Surrogate-model predictions

Al2O3 [C2/m], Ta on interstitial sites carrying total charge +3, θ-phase
functional: ML-r2SCAN
kinetic barrier to long-range diffusion: 1.65 eV

hcp Ti, S(Ti) diffusing via V(Ti)
functional: estimated r2SCAN
migration energy: 1.19 eV

Cu2O [Pn-3m], Sb migration by the interstitial mechanism, cuprite, charge +5
functional: surrogate HSE06
activation energy for migration: 1.37 eV

Ge [Fd-3m], -2 state of vacancy-mediated Nb_Ge (V_Ge partner), diamond-cubic
functional: ML-estimated HSE06
migration barrier: 1.39 eV

Sc2O3 [Ia-3], Sb hopping via vacancies, bixbyite, on Sc's site, paired with a vacancy of Sc, charge -1
functional: estimated r2SCAN
diffusion barrier: 3.05 eV

GaP [F-43m], Ru migration by the interstitial mechanism, zinc-blende, charge 0
functional: ML-estimated r2SCAN
migration barrier: 0.93 eV

bulk 2H-WSe2, interstitial Ti atoms carrying total charge +1
functional: ML-estimated r2SCAN
hopping barrier for long-range diffusion: 1.65 eV

rock-salt MgO, Cl_i in the +3 charge state
functional: ML-r2SCAN
diffusion barrier: 1.54 eV

HfSiO4 [I41/amd], migration of interstitial N, zircon-type, charge +1
functional: surrogate r2SCAN
migration enthalpy: 1.89 eV

CaF2 [Fm-3m], migration of interstitial In, fluorite-type, charge +1
functional: ML-estimated r2SCAN
migration energy: 1.19 eV

TiSi2 [Fddd], vacancy-mediated tungsten diffusion, C54, on Si's site, paired with a vacancy of Si
functional: ML-estimated r2SCAN
migration barrier: 1.75 eV

C [Fd-3m], Ni migration by the interstitial mechanism, diamond-cubic, charge +2
functional: estimated r2SCAN
energy barrier for diffusion (excluding formation): 0.93 eV

BeO [P63mc], interstitial Ti diffusion, wurtzite, charge +2
functional: ML-r2SCAN
energy barrier for diffusion (excluding formation): 1.25 eV

GaAs [F-43m], interstitially diffusing Ta in charge state +3, zinc-blende
functional: estimated r2SCAN
hopping barrier for long-range diffusion: 1.74 eV

BAs, interstitial Sb atoms in charge state +1, zinc-blende
functional: surrogate r2SCAN
migration enthalpy: 1.62 eV

Y2O3 [Ia-3], Ar interstitial, q = 0, bixbyite
functional: ML-r2SCAN
migration barrier: 1.26 eV